{"formula": "Al3Ir5", "sg": "Amm2", "case": "(231) surface", "xc": "ML-r2SCAN meta-GGA", "adsorption energy of CO calculated with the r²SCAN functional [eV]": -2.49}
{"formula": "monoclinic Ta2Ti3C4", "sg": "#12", "case": "(001) face", "xc": "an ML model of the study of adsorption in HSE06 (starting from r2SCAN's structures)", "HSE06 ΔE_ads(O) [eV]": -2.77}
{"formula": "cubic In5Cd8", "sg": "#217", "case": "(110) face", "xc": "an ML model of the study of adsorption in HSE06+D4 (starting from r2SCAN's structures)", "energy change on sulfur adsorption using the HSE06 hybrid functional with Grimme's D4 dispersion [eV]": -0.70}
{"formula": "Gd2Co2In", "sg": "Cmmm", "case": "(010) surface", "xc": "ML-RPBE", "RPBE-calculated adsorption energy E_ads for CH3 [eV]": 0.48}
{"formula": "monoclinic Co2Ge3", "sg": "#15", "case": "(100) face", "xc": "ML-RPBE", "RPBE-calculated adsorption energy E_ads for OH [eV]": -0.02}
{"formula": "rhombohedral Cu11Se9", "sg": "#160", "case": "(0001) face", "xc": "ML-RPBE", "DFT (RPBE) adsorption energy for Cl* [eV]": 0.21}
{"formula": "monoclinic BaRh3Si2", "sg": "#12", "case": "(001) face", "xc": "an ML model of the study of adsorption in HSE06+D4 (starting from r2SCAN's structures)", "energy change on hydrogen adsorption using the HSE06 hybrid functional with Grimme's D4 dispersion [eV]": -0.63}
{"formula": "orthorhombic MgCrGa2Ru3", "sg": "#38", "case": "(110) face", "xc": "an ML model of the study of adsorption in HSE06 (starting from r2SCAN's structures)", "CO adsorption energy (HSE06) [eV]": -2.29}
{"formula": "triclinic PdSi4P4", "sg": "#1", "case": "(101) face", "xc": "an ML model of the study of adsorption in HSE06 (starting from r2SCAN's structures)", "OH adsorption energy (HSE06) [eV]": -1.03}
{"formula": "rhombohedral Sn2Te5", "sg": "#166", "case": "(0001) face", "xc": "an ML model of the study of adsorption in HSE06+D4 (starting from r2SCAN+rVV10's structures)", "HSE06-D4 adsorption energy of CO [eV]": -0.09}
{"formula": "hexagonal Cr2SbC", "sg": "#194", "case": "(10-12) face", "xc": "ML-RPBE", "DFT (RPBE) adsorption energy for N* [eV]": -0.36}
{"formula": "Ti5TaC6", "sg": "C2/m", "case": "(010) surface", "xc": "ML-BEEF-vdW, on RPBE's structures", "H adsorption energy (BEEF-vdW) [eV]": -0.73}
{"formula": "rhombohedral LiInO2", "sg": "#166", "case": "(10-14) face", "xc": "an ML model of the study of adsorption in HSE06 (starting from r2SCAN's structures)", "HSE06 ΔE_ads(H) [eV]": 0.09}
{"formula": "orthorhombic KNi4Se2", "sg": "#65", "case": "(010) face", "xc": "ML-r2SCAN meta-GGA", "adsorption energy of OH calculated with the r²SCAN functional [eV]": -0.30}
{"formula": "trigonal Mg2FeH36C18O5", "sg": "#156", "case": "(01-12) face", "xc": "ML-RPBE", "DFT (RPBE) adsorption energy for H* [eV]": 0.35}
{"formula": "MgSc2O4", "sg": "Pnma", "case": "(100) surface", "xc": "an ML model of the study of adsorption in HSE06 (starting from r2SCAN's structures)", "HSE06 ΔE_ads(F) [eV]": 0.89}
{"formula": "FeNi8", "sg": "I4/mmm", "case": "(001) surface", "xc": "ML-RPBE", "DFT (RPBE) adsorption energy for Cl* [eV]": -1.26}
{"formula": "rhombohedral Ca3Hf4SiAs4", "sg": "#160", "case": "(01-18) face", "xc": "ML-RPBE", "RPBE-calculated adsorption energy E_ads for CH3 [eV]": 0.13}
{"formula": "tetragonal ReNi23W8", "sg": "#123", "case": "(112) face", "xc": "an ML model of the study of adsorption in HSE06 (starting from r2SCAN's structures)", "CO adsorption energy (HSE06) [eV]": -2.19}
{"formula": "tetragonal NiZnGe", "sg": "#129", "case": "(101) face", "xc": "ML-RPBE", "RPBE-calculated adsorption energy E_ads for CH3 [eV]": 0.86}
{"formula": "orthorhombic Sc3Sb", "sg": "#59", "case": "(011) face", "xc": "ML-RPBE", "DFT (RPBE) adsorption energy for O* [eV]": -3.62}
{"formula": "trigonal Sc4SnSe7", "sg": "#164", "case": "(0001) face", "xc": "ML-RPBE", "DFT (RPBE) adsorption energy for H* [eV]": 1.03}
{"formula": "rhombohedral Hf3ZrN4", "sg": "#166", "case": "(01-18) face", "xc": "ML-r2SCAN meta-GGA", "ΔE_F* (r2SCAN) [eV]": -2.78}
{"formula": "cubic IrAl", "sg": "#221", "case": "(110) face", "xc": "ML-r2SCAN meta-GGA", "adsorption energy of H2O calculated with the r²SCAN functional [eV]": -0.76}
{"formula": "orthorhombic TaIr2Zn", "sg": "#65", "case": "(100) face", "xc": "ML-RPBE", "RPBE-calculated adsorption energy E_ads for CO [eV]": -1.53}
{"formula": "orthorhombic YMnAl", "sg": "#62", "case": "(101) face", "xc": "ML-RPBE", "DFT (RPBE) adsorption energy for H* [eV]": -0.80}
{"formula": "Zr2Ti2C3", "sg": "C2/m", "case": "(101) surface", "xc": "ML-RPBE", "RPBE-calculated adsorption energy E_ads for CO [eV]": -2.73}
{"formula": "ScGa4B4", "sg": "P42/nmc", "case": "(001) surface", "xc": "ML-RPBE", "DFT (RPBE) adsorption energy for C* [eV]": 3.10}
{"formula": "monoclinic GeAsSe", "sg": "#12", "case": "(010) face", "xc": "ML-RPBE", "RPBE-calculated adsorption energy E_ads for OH [eV]": 0.30}
{"formula": "orthorhombic Sb3Si", "sg": "#59", "case": "(101) face", "xc": "ML-r2SCAN meta-GGA", "adsorption energy of H2O calculated with the r²SCAN functional [eV]": -0.36}
{"formula": "Nb2InC", "sg": "R-3m", "case": "(0001) surface", "xc": "an ML model of the study of adsorption in HSE06+D4 (starting from r2SCAN's structures)", "energy change on oxygen adsorption using the HSE06 hybrid functional with Grimme's D4 dispersion [eV]": -2.06}
{"formula": "Er3Ti2Ge3", "sg": "P63/mcm", "case": "(11-22) surface", "xc": "ML-r2SCAN meta-GGA", "ΔE_O* (r2SCAN) [eV]": -3.65}